A machine-learned model estimated all of the following values to approximate the stated functional; they are not calculations or measurements. Some random noise has been added.

Modelling the Ga-on-Ge substitution where Zr2Si meets Ge(001) (remark: an idealized interface) with surrogate r2SCAN, one finds that the solute segregation energy (energy with the dopant at its preferred interface site less that with it in the semiconductor) is about -0.5 eV.
The surrogate HSE06 data give the binding energy (drop in energy from two distant neutral defects to one neutral pair) for the first-neighbour pair formed by the Al-on-La substitution and the N_O substitutional defect in La2O3 as 0.36 eV.
We consider the nearest-neighbour pair of Fe substituting for Ge and an interstitial Ru atom in SiGe, for which the surrogate HSE06 binding energy (neutral pair relative to its separate neutral parts, positive if bound) is 2.0 eV.
At the surrogate r2SCAN+rVV10 level, the work of separation (relaxed, with the impurity staying on whichever surface gives the lower energy) for the Ni(001)-on-N-ended ε-TaN-type TaN(11-21) interface carrying an amount of O equivalent to 0.18 ML (remark: this method has passed no lab check, and failed one on pairs that react) is about 2.56 J/m2.
The value we adopt for the surrogate HSE06 binding energy of a defect pair in SiGe (F-43m) with the Ru-on-Si substitution next to an interstitial Al atom (remark: all defects neutral) is 2.65 eV.
In the surrogate r2SCAN description of substitutional B where Co meets Si(001) (remark: an idealized interface), the segregation energy (energy change on moving the dopant from inside the semiconductor to its most stable interface site) is -1.7 eV.
The surrogate r2SCAN+rVV10 result for the interfacial work of separation of CuAu(101) on TiSi2(010) (C49 structure) with 13.6 atoms of F per square nanometre where the two meet (remark: this method has passed no lab check, and failed one on pairs that react) is 0.5 J/m².
Applied to a defect pair in silicon with Be at a site normally held by Si next to Bi at a site normally held by Si, surrogate HSE06 gives the defect binding energy (pair and separate parts all uncharged, positive means bound) as 1.76 eV.
